Approximate values from a learned model for possibly hypothetical materials.

Formula & Symmetry & Method & Bulk modulus [GPa] \\
\hline
monoclinic Sn$_{12}$GaAl$_{3}$Sc$_{16}$ & Cm, monoclinic & ML-r2SCAN & 77 \\
triclinic NiCa$_{2}$SbO$_{6}$ & P$\bar{1}$, triclinic & ML-r²SCAN+U & 152 \\